a-SiO2/(Be,Ga)Ox/a-HfO2 (Be:Ga = 75:25 in the interlayer)
functional: ML-DFT-r2SCAN
remark: a learned potential made the glass; this method failed a lab check; the HfO2 is largely crystalline
ΔVt: 0.136 V

a-SiO2/(Sr,Al)Ox/a-HfO2 (Sr:Al = 75:25 in the interlayer)
functional: ML-DFT-r2SCAN
remark: a learned potential made the glass; this method failed a lab check; the HfO2 is largely crystalline
ΔVt: -0.889 V

a-SiO2/(Ba,Pa)Ox/a-HfO2 (Ba:Pa = 75:25 in the interlayer)
functional: ML-DFT-r2SCAN
remark: a learned potential made the glass; this method failed a lab check; the HfO2 is largely crystalline
ΔVt: -1.038 V

a-SiO2/(V,Y)Ox/a-HfO2 (V:Y = 75:25 in the interlayer)
functional: ML-DFT-r2SCAN
remark: a learned potential made the glass; this method failed a lab check; the HfO2 is largely crystalline
ΔVt: -0.224 V